Predictions of a model fitted to DFT for possibly hypothetical materials (not simulated directly)

We ran ML-r2SCAN+rVV10 shifted to the HSE06 gap on C22H28N4Se6 in P-1 and found that its n<sub>∞</sub> is 1.98.
We ran ML-r2SCAN+rVV10 shifted to the HSE06 gap on Ca<sub>3</sub>GeO in Imma and found that its n<sub>∞</sub> is 3.56.